Estimates, from a fitted model

Columns: ML-estimated incompressibility [GPa]; ML-estimated temperature of fusion [K]; ML-estimated thermal conductivity λ [W/(m K)]; ML-estimated shear modulus [gigapascals]
Sr₃InZnO₆, 112 1900 1.77 52
ReN, 336 2100 56 180
Sc₂Ti₂S₇, 54 1500 1.72 32
InAu15, 156 1200 96 25
MnSnPt2, 165 1600 29.9 39
Li₂InO₃, 100 1600 5.2 56
La₇Gd₃, 28.9 1200 7.6 16
YbMg₂As₂ (space group P-3m1), 55 1700 3.57 39